## Sc2Sb/H-terminated diamond(111) metal-semiconductor junction
ML-r²SCAN with HSE06 band edges results
remark: this method failed a lab check
electron barrier: 4.63 eV

## ZrOs2 on 4H-SiC(0001)
ML-r²SCAN with HSE06 band edges results
remark: this method failed a lab check
electron barrier: 1.04 eV

## ErPt2/α-Ga2O3(0001) metal-semiconductor junction
ML-r²SCAN with HSE06 band edges results
remark: this method failed a lab check; 4f levels left out
electron barrier: 0.29 eV

## IrGa/Ge(100) metal-semiconductor junction
ML-r²SCAN with HSE06 band edges results
remark: this method failed a lab check
electron barrier: 0.61 eV

## VCoSi/N-terminated diamond(100) metal-semiconductor junction
ML-r²SCAN with HSE06 band edges results
remark: this method failed a lab check
electron barrier: 3.33 eV

## MoNi4/3C-SiC(110) metal-semiconductor junction
ML-r²SCAN with HSE06 band edges results
remark: this method failed a lab check
electron barrier: 0.64 eV

## V5Si3/AlGaSb2(001) metal-semiconductor junction
ML-r²SCAN with HSE06 band edges results
remark: this method failed a lab check
electron barrier: 0.52 eV

## MgIn on GaN(000-1)
ML-r²SCAN with HSE06 band edges results
remark: this method failed a lab check
electron barrier: 0.40 eV